Machine-learning estimates, not calculations

According to ML-HSE06, the Ga-Ti pair (Ga_i–Ti_Ga) in monoclinic Ga2O3 has an Eb ((Ti_Ga-Ga_i)^3+ formed from Ti_Ga^0 + Ga_i^3+, positive means attraction) of 0.41 eV.
According to estimated HSE06, the O-F pair (O_i–F_i) in bixbyite In2O3 has an Eb (neutral pair from neutral constituents, positive means attraction) of 0.77 eV.
According to ML-estimated HSE06, the K-Na pair (K_i–Na_Cd) in CdTe has an Eb ((Na_Cd-K_i)^0 formed from Na_Cd^- + K_i^+, positive means attraction) of 0.47 eV.
According to ML-HSE06, Si on N's site next to interstitial Na in beta-Si3N4 in P63/m has an Eb ((Si_N-Na_i)^0 formed from Si_N^- + Na_i^+, positive means attraction) of 1.01 eV.
According to ML-estimated HSE06, the Mn-N pair (Mn_i–N_As) in GaAs has an Eb (neutral pair from neutral constituents, positive means attraction) of 0.35 eV.
At the estimated HSE06 level, the Cu-vacancy pair (Cu_i–V_W) in 2H-WSe2 shows an Eb (n-type limit, EF = Ec, positive means attraction) of 1.67 eV.
According to estimated HSE06, the Si-Sc pair (Si_i–Sc_Si) in zinc-blende SiGe (ordered alloy phase) has an Eb ((Sc_Si-Si_i)^- formed from Sc_Si^- + Si_i^0, positive means attraction) of 0.42 eV.
According to ML-estimated HSE06, the Mg-Mg pair (Mg_Be–Mg_Be) in α-BeO has an Eb ((Mg_Be-Mg_Be)^0 formed from Mg_Be^0 + Mg_Be^0, positive means attraction) of -0.07 eV.